Surrogate-model predictions

ZnTe (zinc telluride), platinum hopping between interstitial positions, q=0 by ML-predicted HSE06 hybrid DFT -> migration barrier 0.67 eV